{"compound": "tetragonal ZnIn₂Te₄(001)/tetragonal AgGaTe₂(110) stack", "method": "ML-r2SCAN+rVV10 with HSE06 band edges", "E_v(ZnIn₂Te₄) - E_v(AgGaTe₂) [eV]": -0.17}
{"compound": "tetragonal BiOCl(001)/orthorhombic Bi₂MoO₆(100) stack", "method": "ML-r2SCAN+rVV10 with HSE06 band edges", "E_v(BiOCl) - E_v(Bi₂MoO₆) [eV]": -0.63}
{"compound": "orthorhombic YAlO₃(100)/tetragonal AgLaOS(001) stack", "method": "ML-r2SCAN+rVV10 with HSE06 band edges", "E_v(YAlO₃) - E_v(AgLaOS) [eV]": -2.97}
{"compound": "Fd-3m CoCr2O4(100) on I4/mmm Ba2ZrO4(001)", "method": "ML-r2SCAN+rVV10 with HSE06 band edges", "E_v(CoCr₂O₄) - E_v(Ba₂ZrO₄) [eV]": -0.07}
{"compound": "cubic Mg₂Ge(111)/hexagonal CdSe(101̄0) stack", "method": "ML-r2SCAN+rVV10 with HSE06 band edges", "E_v(Mg₂Ge) - E_v(CdSe) [eV]": 1.40}
{"compound": "cubic PbSe(100)/monoclinic LuNbO₄(110) stack", "method": "ML-r2SCAN+rVV10 with HSE06 band edges", "E_v(PbSe) - E_v(LuNbO₄) [eV]": 2.77}
{"compound": "orthorhombic Y₃TaO₇(110)/orthorhombic Ag₅SbS₄(010) stack", "method": "ML-r2SCAN+rVV10 with HSE06 band edges", "E_v(Y₃TaO₇) - E_v(Ag₅SbS₄) [eV]": -2.08}
{"compound": "cubic ZnSe(110)/cubic Cu₂O(110) stack, lattice match 2", "method": "ML-r2SCAN+rVV10 with HSE06 band edges", "E_v(ZnSe) - E_v(Cu₂O) [eV]": -0.64}
{"compound": "Pnma MoO3(100) on R-3m GeSb2Te4(0001)", "method": "ML-r2SCAN+rVV10 with HSE06 band edges", "E_v(MoO₃) - E_v(GeSb₂Te₄) [eV]": -3.00}
{"compound": "cubic CaS(100)/trigonal MgCl₂(0001) stack", "method": "ML-r2SCAN+rVV10 with HSE06 band edges", "E_v(CaS) - E_v(MgCl₂) [eV]": 3.91}
{"compound": "cubic TmNiSb(110)/Ge₂Bi₂Te₅(0001) [P3̄m1] stack", "method": "ML-r2SCAN+rVV10 with HSE06 band edges", "remark": "4f levels left out", "E_v(TmNiSb) - E_v(Ge₂Bi₂Te₅) [eV]": 0.56}
{"compound": "cubic KCl(100)/cubic Na₂S(111) stack", "method": "ML-r2SCAN+rVV10 with HSE06 band edges", "E_v(KCl) - E_v(Na₂S) [eV]": -2.40}
{"compound": "orthorhombic RuP₂(001)/cubic La₂Zr₂O₇(110) stack", "method": "ML-r2SCAN+rVV10 with HSE06 band edges", "E_v(RuP₂) - E_v(La₂Zr₂O₇) [eV]": 2.88}
{"compound": "cubic MgAl₂O₄(110)/tetragonal AgInS₂(110) stack", "method": "ML-r2SCAN+rVV10 with HSE06 band edges", "E_v(MgAl₂O₄) - E_v(AgInS₂) [eV]": -2.39}
{"compound": "orthorhombic LaRhO₃(110)/tetragonal CuInSe₂(101) stack", "method": "ML-r2SCAN+rVV10 with HSE06 band edges", "E_v(LaRhO₃) - E_v(CuInSe₂) [eV]": -0.49}
{"compound": "tetragonal BaSrTi₂O₆(100) [perovskite (110)]/cubic Si(110) stack", "method": "ML-r2SCAN+rVV10 with HSE06 band edges", "E_v(BaSrTi₂O₆) - E_v(Si) [eV]": -2.96}
{"compound": "orthorhombic RuAl₂(001)/cubic InP(100) stack", "method": "ML-r2SCAN+rVV10 with HSE06 band edges", "E_v(RuAl₂) - E_v(InP) [eV]": 1.12}
{"compound": "cubic Na₃OCl(100)/cubic MgO(100) stack", "method": "ML-r2SCAN+rVV10 with HSE06 band edges", "E_v(Na₃OCl) - E_v(MgO) [eV]": 0.38}
{"compound": "tetragonal SrMoO₄(001)/tetragonal Ba₂HfS₄(001) stack", "method": "ML-r2SCAN+rVV10 with HSE06 band edges", "E_v(SrMoO₄) - E_v(Ba₂HfS₄) [eV]": -2.63}
{"compound": "hexagonal BeO(112̄0)/hexagonal MoTe₂(0001) stack", "method": "ML-r2SCAN+rVV10 with HSE06 band edges", "E_v(BeO) - E_v(MoTe₂) [eV]": -3.44}
{"compound": "Fm-3m AgCl(100) on P4/nmm NdSF(001)", "method": "ML-r2SCAN+rVV10 with HSE06 band edges", "remark": "4f levels left out", "E_v(AgCl) - E_v(NdSF) [eV]": 0.25}
{"compound": "Amm2 BaTiO3(100) on Cmce Bi2TeO6(010)", "method": "ML-r2SCAN+rVV10 with HSE06 band edges", "E_v(BaTiO₃) - E_v(Bi₂TeO₆) [eV]": 0.06}
{"compound": "tetragonal InGaP₂(112) [zincblende (110)]/cubic Dy₂O₃(110) stack", "method": "ML-r2SCAN+rVV10 with HSE06 band edges", "remark": "4f levels left out", "E_v(InGaP₂) - E_v(Dy₂O₃) [eV]": 2.51}
{"compound": "monoclinic V₂O₅(001)/TiO₂(101) [I4₁/amd] stack", "method": "ML-r2SCAN+rVV10 with HSE06 band edges", "E_v(V₂O₅) - E_v(TiO₂) [eV]": -1.54}
{"compound": "hexagonal YCuO₂(101̄0)/cubic SrS(100) stack", "method": "ML-r2SCAN+rVV10 with HSE06 band edges", "E_v(YCuO₂) - E_v(SrS) [eV]": -0.27}
{"compound": "R-3m RbTmO2(0001) on Fdd2 Sr3P4(010)", "method": "ML-r2SCAN+rVV10 with HSE06 band edges", "remark": "4f levels left out", "E_v(RbTmO₂) - E_v(Sr₃P₄) [eV]": 0.00}
{"compound": "rhombohedral BiAlO₃(112̄0)/trigonal La₂O₂Se(0001) stack", "method": "ML-r2SCAN+rVV10 with HSE06 band edges", "E_v(BiAlO₃) - E_v(La₂O₂Se) [eV]": -1.52}
{"compound": "orthorhombic AlTaO₄(010)/cubic MgSe₂(100) stack", "method": "ML-r2SCAN+rVV10 with HSE06 band edges", "E_v(AlTaO₄) - E_v(MgSe₂) [eV]": -2.62}
{"compound": "cubic CuBr(110)/rhombohedral RbSmSe₂(101̄4) stack, lattice match 4", "method": "ML-r2SCAN+rVV10 with HSE06 band edges", "remark": "4f levels left out", "E_v(CuBr) - E_v(RbSmSe₂) [eV]": 0.15}
{"compound": "cubic SnTe(110)/cubic Li₃Sb(110) stack", "method": "ML-r2SCAN+rVV10 with HSE06 band edges", "E_v(SnTe) - E_v(Li₃Sb) [eV]": 0.22}
{"compound": "cubic K₂Pt(110)/cubic KH(100) stack, lattice match 2", "method": "ML-r2SCAN+rVV10 with HSE06 band edges", "E_v(K₂Pt) - E_v(KH) [eV]": 1.38}
{"compound": "cubic LaP(100)/tetragonal SnO₂(110) stack, lattice match 2", "method": "ML-r2SCAN+rVV10 with HSE06 band edges", "E_v(LaP) - E_v(SnO₂) [eV]": 3.33}